The numbers that follow are not calculations or measurements: all are machine-learned estimates of what the specified method would give. Some random noise has been added.

The ML-HSE06 prediction for the Eb (neutral pair from neutral constituents, isolated defects minus complex) of Na in an interstitial position next to Bi on the Te site in CdTe is 1.72 eV.
What does ML-HSE06 give for the pair binding energy (neutral defects, positive if bound) of N on O's site next to interstitial Cr in Cu2O (Pn-3m)? about 2.4 eV.
The total binding energy (neutral cluster relative to all its separate neutral parts, positive if bound) for a vacancy whose nearest neighbours include one Sn and one Al in α-Ge, according to ML-HSE06, is 1.6 eV.
In this work, the bulk-to-interface transfer energy (dopant energy at the best interface site minus that in the semiconductor) for an interstitial Ta atom at an interface site in the Y/Ge(111) stack (remark: an idealized interface) at the ML-r2SCAN level is -2.4 eV.
Applied to a nearest-neighbor Nb$_{Zr}$–H$_{i}$ pair in monoclinic ZrO$_2$ (P2$_1$/c), ML-HSE06 gives the complex binding energy for neutral pair from neutral constituents (isolated defects minus complex) as 0.9 eV.
For the Al(001)/Ti-terminated TiB<sub>2</sub>(0001) junction incorporating 9.5e14 Al atoms per square centimetre (remark: this method has passed no lab check, and failed one on pairs that react), we find the ML-r2SCAN+rVV10 work of adhesion (energy per area to part the interface into relaxed surfaces, leaving the impurity where the energy is lower) to be 2.48 J/m^2.
What does ML-HSE06 give for the binding energy (neutral pair from neutral constituents, positive if bound) of Br on the O site neighboring Ge on the Zn site in wurtzite zinc monoxide? -1.5 eV.
The interfacial work of separation (both surfaces relaxed, impurity retained by the one that binds it more strongly) that ML-r2SCAN+rVV10 assigns to Ag(001) bonded to Ti-terminated Ti<sub>5</sub>Si<sub>3</sub>(0001) with 8.4 atoms/nm² of N in between (remark: this method has passed no lab check, and failed one on pairs that react) is 0.9 J/m^2.
[ML-HSE06] The pair binding energy (neutral defects, isolated defects minus complex) for Fe on W's site next to Hf on W's site in 2H-WS2 (P63/mmc) is 0.5 eV.
Using ML-HSE06, we find that the binding energy of the complex for neutral pair from neutral constituents (energy released on pairing) for N on Ge's site next to interstitial Co in zinc-blende SiGe (F-43m, an ordered alloy) is 2.35 eV.
At the ML-r2SCAN level, the separation energy per unit area (after relaxation, impurity kept on the side that minimizes the energy) for Cu(111) in contact with tetragonal zirconia-structured ZrO<sub>2</sub>(101) across an interface containing H at 0.33 monolayer coverage (remark: not checked against measurements) is about 0.8 J/m^2.
Note on Ir(111) on Nb<sub>2</sub>O<sub>5</sub>(110) with Mg at 2.7 atoms per nm² where the two meet (remark: this method failed a lab check: a work of adhesion's change between two substrates): impurity-modified work of separation with ML-r2SCAN+rVV10 is 2.2 J/m^2.
Method: ML-r2SCAN+rVV10; property: relaxed interfacial work of separation; structure: an overlayer of W(110) on ZrC(001) with 2.3 C atoms per square nanometre at the buried interface (remark: this method has passed no lab check, and failed one on pairs that react); value: 3.8 J/m^2.
Result for the Al-on-Si substitution at the interface that SiGe(110) forms with Nb<sub>3</sub>Rh (remark: an idealized interface), ML-r2SCAN level, segregation energy (energy change on moving the dopant from inside the semiconductor to its most stable interface site): -1.33 eV.
This section concerns the F–Cl complex (F(i)–Cl(S)) in 2H-molybdenum disulfide (P63/mmc), whose pairing energy (positive means attraction) for neutral defects in ML-HSE06 is about 1.73 eV.
The complex binding energy for neutral defects (isolated defects minus complex) for the Li_Ge–Al_Ge pair in diamond-cubic Ge, according to ML-HSE06, is about 0.9 eV.
ML-HSE06 predicts the binding energy (positive if they attract) (between neutral defects) for the Y_Si-C_N complex in sinoite (disilicon dinitride oxide) to be 0.2 eV.
Note that the ML-HSE06 binding energy (positive if they attract) (between neutral defects) for a Sc substitutional on B complexed with S at an interstitial site in h-BN (P6$_{3}$/mmc) is 1.3 eV.
